Compound, Symmetry, System, Theory, Remark, Predicted surface bandgap E_g [eV]
(111̄)-oriented SmAl₃(YSe₃)₄ surface, No. 15, -, ML-r2SCAN, 4f levels left out, 1.9
(001)-oriented Ba₂ZnAl₆O₁₂ surface, No. 2, -, ML-r2SCAN, -, 3.7
(211)-oriented ScAs surface, No. 216, -, ML-r²SCAN+rVV10, -, 1.1
(110)-oriented Sc₂GeO₅ surface, No. 62, -, ML-r2SCAN, -, 4.0
(011)-oriented CoMnP₂O₇ surface, No. 1, -, ML-r²SCAN+U, -, 2.9
(210)-oriented Sr₂ZrSnO₆ surface, No. 225, -, ML-r2SCAN, -, 3.0
(011̄2)-oriented Ca₂SiGeI₆F₆ surface, No. 166, -, ML-r2SCAN, -, 1.5
(010)-oriented C₁₂H₁₃ClO surface, No. 9, -, ML-r²SCAN+rVV10, -, 3.2
(112̄0)-oriented BaSnGe₃O₉ surface, No. 188, -, ML-r2SCAN, -, 1.4
(001)-oriented CuTa₃O₈ surface, No. 12, -, ML-r2SCAN, -, 1.2
BiScO3, Pnma, (122) surface, ML-r2SCAN, -, 3.1
(101̄)-oriented CsAcSnS₄ surface, No. 11, -, ML-r²SCAN+rVV10, -, 2.7
(0001)-oriented LiSbTe₂ surface, No. 148, -, ML-r2SCAN, -, 0.9
(011̄2)-oriented AlNb₆Cl₁₈ surface, No. 148, -, ML-r²SCAN+rVV10, -, 0.4
(314̄2)-oriented ScAl(BO₃)₂ surface, No. 148, -, ML-r2SCAN, -, 4.2
(001)-oriented PdMnGe₂O₆ surface, No. 15, -, ML-r²SCAN+U, -, 0.7
(111̄)-oriented ZnF₂ surface, No. 14, -, ML-r2SCAN, -, 4.0
(101̄0)-oriented LiTaO₃ surface, No. 148, -, ML-r2SCAN, -, 4.8
(112̄0)-oriented KPbIO₆ surface, No. 182, -, ML-r2SCAN, -, 0.8
(0001)-oriented AuGaS₂ surface, No. 166, -, ML-r2SCAN, -, 0.8
MnO2, C2/c, (111) surface, ML-r2SCAN, -, 0.7
(001)-oriented Cu₂UO₂(VO₄)₂ surface, No. 12, -, ML-r2SCAN, -, 1.1
C10H10N4O3, C2, (13-1) surface, ML-r²SCAN+rVV10, -, 2.4
(011̄8)-oriented BaNiF₆ surface, No. 166, -, ML-r²SCAN+U, -, 1.9
Ni6OF11, Amm2, (100) surface, ML-r²SCAN+U, -, 1.1
(100)-oriented Na₃GaSe₃ surface, No. 14, -, ML-r2SCAN, -, 2.7
HgMg3Te4, I-42m, (102) surface, ML-r²SCAN+rVV10, -, 1.8
(0001)-oriented MoO₂ surface, No. 194, -, ML-r²SCAN+rVV10, -, 1.2
(112)-oriented Cs₄TlSbCl₁₂ surface, No. 141, -, ML-r²SCAN+rVV10, -, 1.0
(0001)-oriented LiGaS₂ surface, No. 147, -, ML-r2SCAN, -, 3.2
(112̄0)-oriented BaZn₃ScBO₇ surface, No. 186, -, ML-r2SCAN, -, 2.9
(100)-oriented BaAgSF surface, No. 129, -, ML-r2SCAN, -, 1.7